compound & symmetry & system & method & remark & result \\
\hline
non-crystalline Si17Ta8.3Al8O66.7 & - & - & an ML model of a learned potential & - & mass per unit volume 3.54 g cm⁻³ \\
Li2BaBi4O12 & R-3 & (21-34) surface & ML-r2SCAN+rVV10 & - & surface energy γ 0.95 J m⁻² \\
Sr3P4 & Fdd2 & substitutional oxygen impurity at the phosphorus site (O_P) & ML-r2SCAN+rVV10 with HSE06 band edges & further charges may be stable & (0/+) CTL above the VBM 0.52 eV \\
HfRu/SiGe(001) stack & - & - & ML-r2SCAN with HSE06 band edges & this method failed a lab check & n-type Schottky barrier height 0.55 eV \\